Surrogate-model predictions

Mo(100)/YH₂(111) interface by ML-predicted r2SCAN+rVV10 => work of separation (WoS) 2.8 J/m^2
Fm-3m Co2FeAl(100) on P63/mmc WSe2(0001) by ML-predicted r2SCAN+rVV10 (remark: this method failed a lab check: work of separation) => work of separation (WoS) 1.6 J/m^2
Mo₃Ga(100)/NiMnSb(111) interface by ML-predicted r2SCAN+rVV10 => work of separation (WoS) 3.8 J/m^2
Hf₂N₂S(011̄1)/BaO₂(110) interface by ML-predicted r2SCAN+rVV10 => work of separation (WoS) 0.6 J/m^2
Ni₃N(112̄1)/RuB₂(100) interface by ML-predicted r2SCAN+rVV10 => work of separation (WoS) 4.1 J/m^2
film of Pt₃Sn(111) on B-ended HfB₂(0001) by ML-predicted r2SCAN+rVV10 (remark: this method has passed no lab check, and failed one on pairs that react) => interfacial cleavage energy 3.5 J/m^2
NdCd(111)/Re(0001) interface by ML-predicted r2SCAN+rVV10 => work of separation (WoS) 3.2 J/m^2
PdAs₂(100)/K₂HgO₂(001) interface by ML-predicted r2SCAN+rVV10 (remark: this method failed a lab check: work of separation) => work of separation (WoS) 0.4 J/m^2